NbRh/InGaAs$_2$ (110)
functional: ML-DFT (r2SCAN)
interface energy per unit area: 0.55 J/m2

Ti$_2$GaN (0001)/ZrMo$_2$O$_8$ (20$\bar{1}$) contact
functional: ML-r2SCAN+rVV10 with HSE06 band edges
remark: this method failed a lab check
Schottky barrier Φ$_n$: 0.40 eV